Estimated by a model fitted to DFT

In0.5Ga0.5As, with In and Ga in alternate (001) planes (the real alloy is mostly random), 1NN complex of Si substituting for In with one Na atom in place of a host In atom / surrogate HSE06 / binding energy with pair and constituents neutral 1.12 eV
cubic diamond (C), complex of interstitial Fe and an extra, interstitial H atom / surrogate HSE06 (remark: shallow levels aren't counted) / E(+2/+1) − E_VBM 0.04 eV
TaN (space group P-6m2), N-site Zn with an adjacent N vacancy, WC-type / ML-predicted r2SCAN / diffusion barrier 4.66 eV
alpha-quartz SiO2, substitutional B on the Si site and the Hf_Si substitutional defect side by side / surrogate HSE06 (remark: shallow levels aren't counted) / energy of the 0/-1 transition above the valence band top 2.1 eV
cubic Y2O3, Cl interstitial immediately neighbouring Y substituting for O / estimated HSE06 / defect-pair binding energy for Y_O(+1) + Cl_i(-1) → Y_O–Cl_i(0) 1.46 eV
4H-SiC, C on Si's site next to interstitial Mn / estimated HSE06 (remark: shallow levels aren't counted) / (+1/0) level measured from the valence band maximum 2.37 eV
β-Ga2O3 (space group C2/m), Ta on Ga's site next to Ti on Ga's site / surrogate HSE06 (remark: shallow levels aren't counted) / +2/+1 level relative to the VBM 3.27 eV
fluorite CaF2, interstitial Cl next to an extra, interstitial Ni atom / ML-predicted HSE06 / energy released by the reaction Cl_i(+1) + Ni_i(+2) → Cl_i–Ni_i(+3) -0.43 eV
cubic ZnSe, substitutional N on the Se site immediately neighbouring a single Ba atom replacing Zn / ML-HSE06 / binding energy (positive if they attract) (Ba_Zn(0) + N_Se(-1) → Ba_Zn–N_Se(-1)) 0.44 eV
α-Al2O3 (space group R-3c), defect pair of a Ta atom occupying an Al lattice site and vanadium in an interstitial position / surrogate HSE06 hybrid DFT (remark: shallow levels aren't counted) / transition level above valence band (+3/+2) 3.81 eV
silicon, single Co interstitial immediately neighbouring an interstitial Mn atom / ML-predicted HSE06 / binding energy (attraction positive) for Co_i(0) + Mn_i(0) → Co_i–Mn_i(0) 0.75 eV
HfSiO4 (space group I41/amd), interstitially diffusing Ag in charge state -1, zircon-type / estimated r2SCAN / rate-limiting migration barrier 0.24 eV